Calculated results with some random noise added

Interstitial Si atoms with charge +4 in Y2O3 (space group Ia-3) (bixbyite) was studied in approximate r2SCAN, where its rate-limiting migration barrier (in all three dimensions) equals 3.18 eV. Within approximate HSE06, a tungsten vacancy next to the tungsten vacancy in 2H-WS2 (space group P63/mmc) (remark: v_W–v_W(-2) may not be converged) is found to have a stabilization energy of the pair in v_W(-1) + v_W(-1) → v_W–v_W(-2) of 2.08 eV. Sb vacancy in zinc-blende GaSb was studied in approximate HSE06 (remark: v_Sb(-1) can rearrange into a lower defect; v_Sb(-2) can rearrange into a lower defect; v_Sb can rearrange into a lower defect; at or just beyond a band edge in HSE06), where its thermodynamic -1/-2 level above the valence band equals 0.4 eV. The V_O defect immediately neighbouring one Cu atom in place of a host Zn atom in wurtzite ZnO was studied in approximate HSE06, where its transition level for +1/-1 relative to the VBM equals 1.48 eV. Ag atom at an interstitial site carrying total charge +1 in hexagonal La2O3 was studied in approximate r2SCAN, where its migration barrier (within the (0 0 1) plane) equals 0.6 eV. The nearest-neighbour configuration of F substituting for O and N substituting for O in monoclinic ZrO2 was studied in approximate HSE06 (remark: F_O–N_O(+6) may not be converged), where its association energy for F_O(+1) + N_O(+5) → F_O–N_O(+6) equals -0.6 eV. Substitutional tungsten on the hafnium sublattice beside a N_O substitution in Hf0.5Zr0.5O2 in hafnia's polar orthorhombic form, with Hf and Zr in alternate (001) planes was studied in approximate HSE06 (remark: some electrons of N_O–W_Hf(-5) may be the host's own; N_O–W_Hf(-5) may not be converged; some electrons of W_Hf(-4) may be the host's own; a level of N_O–W_Hf may be missing), where its binding energy (attraction positive) for N_O(-1) + W_Hf(-4) → N_O–W_Hf(-5) equals -0.26 eV. Interstitial As diffusion in GaN (space group P63mc) (wurtzite, charge +3) was studied in approximate r2SCAN, where its rate-limiting migration barrier (within the (0 0 1) plane) equals 1.35 eV. Within approximate HSE06, the F_S substitutional defect and a single Ta atom replacing Mo side by side in bulk 2H-MoS2 is found to have a binding energy when E_F lies at the valence band's top of 1.17 eV. The 1NN complex of the C_Si substitutional defect with the C_Si substitutional defect in c-Si was studied in approximate HSE06, where its binding energy, neutral complex from neutral partners equals -0.94 eV. Mobile interstitial Ca, q = +2 in BAs (zinc-blende) was studied in approximate HSE06, where its diffusion barrier (in all three dimensions) equals 2.35 eV. Within approximate HSE06, the Ga_Al-V_N complex in wurtzite AlN (space group P63mc) (remark: at or just beyond a band edge in HSE06) is found to have a -2/-3 level, VBM-referenced of 5.21 eV. The Mg-on-Hf substitution in the first coordination shell of a single C atom replacing O in monoclinic HfO2 was studied in approximate HSE06, where its charge transition level (+2/+1) below the conduction band minimum equals 2.76 eV. Within approximate HSE06, a nearest-neighbor pair of a fluorine atom at an interstitial site and germanium at a silicon site in 4H-SiC (space group P63mc) is found to have a Fermi-level-dependent binding energy at the conduction band's bottom of 0.03 eV. A nearest-neighbor pair of a copper interstitial and hafnium on the silicon site in α-quartz SiO2 was studied in approximate HSE06 (remark: the host may rearrange around Hf_Si–Cu_i(-1)), where its energy of the +1/-1 transition below the conduction band bottom equals 2.31 eV. Within approximate DFT (r2SCAN), interstitial vanadium diffusion in B1 N1 (space group F-43m, No. 216) (zinc-blende, 2+ charge state, unpaired electrons: 3) (remark: If the spin changes on the way, to 1 unpaired electrons, the barrier in r2SCAN could be as low as 1.42 eV; If the spin changes on the way, to 1 unpaired electrons, the barrier in HSE06 could be as low as 1.44 eV) is found to have an Em (3D) of 1.86 eV. Within approximate r2SCAN, Cu_Zn–V_Zn pair [-3] in ZnS (zinc-blende) (remark: The guest and the vacancy have formal charges of one sign, so they may repel, and be kept together only by the definition) is found to have a migration barrier (in all three dimensions) of 1.05 eV. The Be_Ga-Zr_Ga complex in monoclinic Ga2O3 was studied in approximate HSE06, where its pair binding energy (Be_Ga(0) + Zr_Ga(+1) → Be_Ga–Zr_Ga(+1)) equals -0.34 eV. Within approximate HSE06, the nearest-neighbour configuration of a single N atom replacing As and a single S atom replacing As in zinc-blende GaAs (space group F-43m) is found to have a neutral binding energy of 0.04 eV. Within approximate r2SCAN, diffusing C interstitials in fcc Ir is found to have a migration barrier (in all three dimensions) of 1.9 eV. A nearest-neighbor pair of fluorine in place of one oxygen atom and aluminum replacing a silicon atom in hafnon (HfSiO4) was studied in approximate HSE06 (remark: Al_Si–F_O(-2) has rearranged away from the named sites; the host may rearrange around Al_Si–F_O(-2); the host may rearrange around F_O(-1)), where its binding energy of the complex formed via Al_Si(-1) + F_O(-1) → Al_Si–F_O(-2) equals -0.56 eV. One H atom in an interstitial position and substitutional C on the P site side by side in zinc-blende InP (space group F-43m) was studied in approximate HSE06, where its binding energy with the Fermi level at the conduction band's bottom equals 1.42 eV. The 1NN complex of the O monovacancy with C at a site normally held by N in sinoite (Si2N2O) was studied in approximate HSE06, where its binding energy associated with C_N(0) + v_O(0) → C_N–v_O(0) equals -0.22 eV. Cl substituting Se and migrating via a Se vacancy carrying total charge +3 in ZnSe (zinc-blende) was studied in approximate r2SCAN (remark: The guest and the vacancy have formal charges of one sign, so they may repel, and be kept together only by the definition), where its energy barrier for diffusion (excluding formation) (in all three dimensions) equals 1.73 eV.